Approximate values: calculated results with some random noise added.

According to approximate r²SCAN, the E(d = 4.5 Å) − E(nearest pair) for q = 0 (lowest found) for In on Ga's site next to Sc on Ga's site in wurtzite GaN (P63mc) equals 0.0 eV.
If approximate r²SCAN is used for Y_Hf–F_O in ferroelectric orthorhombic HfO2, the resulting E(d = 3.26 Å) − E(nearest pair) for q = 0 (lowest found) is 0.3 eV.
Within approximate r²SCAN, the E(d = 4.04 Å) − E(nearest pair) for q = -3 (lowest found) for V_Hf–F_O in zircon-type HfSiO4 comes to 1.48 eV.
For the E(d = 4.98 Å) − E(nearest pair) for q = 0 (lowest found) for Ca on Hf's site next to a vacancy of O in monoclinic HfO2 (P21/c), the approximate r²SCAN value is about 0.83 eV.
The predicted E(d = 3.61 Å) − E(nearest pair) for q = -1 (lowest found) for Zn_Sn–F_O in rutile SnO2, using approximate r²SCAN, is 0.77 eV.
[approximate r²SCAN] The E(d = 2.52 Å) − E(nearest pair) for q = -2 (lowest found) for Al_C–Al_C in C (Fd-3m) is -3.34 eV.
The E(d = 4.36 Å) − E(nearest pair) for q = -1 (lowest found) that approximate r²SCAN assigns to Mg_Si–As_Si in 4H-SiC (P63mc) is 0.28 eV.
Property: E(d = 4.52 Å) − E(nearest pair) for q = -1 (lowest found); system: Pt_Si–Bi_Si in c-Si (remark: Bi_Si–Pt_Si(-1) has rearranged away from the named sites); approximate r²SCAN value: about 0.26 eV.
The approximate r²SCAN number for the E(d = 4.14 Å) − E(nearest pair) for q = +1 (lowest found) of Mo_W–Cl_Se in 2H-WSe2 is -0.20 eV.
The approximate r²SCAN result for the E(d = 3.53 Å) − E(nearest pair) for q = 0 (lowest found) of P_Si–N_O in HfSiO4 (I41/amd) is 0.9 eV.
With exchange and correlation described by approximate r²SCAN, the E(d = 5.13 Å) − E(nearest pair) for q = +2 (lowest found) for Zr_In–Zr_In in bixbyite In2O3 (Ia-3) is about -0.02 eV.
We report the approximate r²SCAN E(d = 4.56 Å) − E(nearest pair) for q = -3 (lowest found) for Sr_Zr–La_Zr in monoclinic ZrO2 (P21/c) as about -0.16 eV.
The approximate r²SCAN value of the E(d = 4.5 Å) − E(nearest pair) for q = +2 (lowest found) for C on Ga's site next to Ge on Ga's site in wurtzite GaN (P63mc) is about 0.1 eV.
Note that the approximate r²SCAN E(d = 5.91 Å) − E(nearest pair) for q = -2 (lowest found) for Be_In–Be_In in zinc-blende InP is -0.13 eV.
[approximate r²SCAN] The E(d = 4.54 Å) − E(nearest pair) for q = -3 (lowest found) for Y_Hf–Ba_Hf in monoclinic HfO2 (P21/c) is 0.0 eV.
According to approximate r²SCAN, the E(d = 4.54 Å) − E(nearest pair) for q = +2 (lowest found) for C on Ga's site next to O on N's site in wurtzite GaN (P63mc) equals about 1.01 eV.
